According to ML-r2SCAN+rVV10, amorphous Si0.33P0.04Te0.13Se0.5 (remark: a learned potential made the glass) has a Young's modulus E of 15 GPa.

According to ML-DFT-r2SCAN, a pair of Sb_Te and Te_Sb antisite defects in RuSbTe (space group P21/c, no. 14) (charge: 0) has a close anti-site pair energy of 0.2 eV.

At the ML-HSE06+SOC level, ZnSe/Zn0.5Mg0.5S0.5Se0.5 on InP(001) (remark: this method failed a lab check) shows a CBM of Zn0.5Mg0.5S0.5Se0.5 relative to ZnSe of 0.3 eV.

At the ML-DFT-HSE06 level, Cr on Al's site in Ba2CaAl2As4 (space group C2/m) (remark: further charges may be stable) shows a (0/1-) thermodynamic transition level above the valence band edge of 0.3 eV.